Estimates, from a fitted model

For each compound: ML-estimated mean atomic volume [Å³]; ML-estimated room-temperature thermal conductivity [W m⁻¹ K⁻¹]
CsAlHgTe₃ = 37 0.38
Na₃MnF₇ = 12.7 1.9
V4B3Te2 (Cmcm) = 13.1 19
EuNiSePt = 19.5 8
SrBe₂AlO₃F₃ = 11.0 3.3
Y6NiSb2 (P-62m) = 27 3.5
Cs₇Ti₂Sb₂Br₂₁ = 36 0.29
K₃Al₃As₄H₂O₁₇ = 12.6 2.4
KNb2AgO4F4 (P2/c) = 14.2 1.1
Na₂Ce(PO₄)₂ = 13.1 2.9
Li8SiS6 = 16.7 2.8
Ca2EuAsW2O12 = 12.8 2.7
Ce₂CoGa₈ (P4/mmm, No. 123) = 18.8 21
MnV5F10H4 = 10.7 2.9
Tl2MnSiSe4 (I-42m) = 27 0.55
Ce3Ge3Br2 = 26 1.6